According to ML-HSE06+SOC, the interface of GaAs0.25Sb0.75 with In0.25Ga0.75As0.375Sb0.625, (001) orientation, at the in-plane lattice constant of In0.6875Al0.3125As (remark: this method failed a lab check) has a CBM of In0.25Ga0.75As0.375Sb0.625 relative to GaAs0.25Sb0.75 of -0.18 eV.
According to ML-r2SCAN meta-GGA, amorphous Si0.61Sr0.39O1.61 (remark: a learned potential made the glass) has a formation energy per atom (ΔEf) of -3.10 eV/atom.
According to ML-r2SCAN+rVV10, neutral V_Ag in LaYAg2Po4 [Cc] (Ag-rich regime) has a formation energy of 0.14 eV.
According to ML-r2SCAN+rVV10, CrSbTe3Au [Amm2] has an estimated E_gap of 0.00 eV.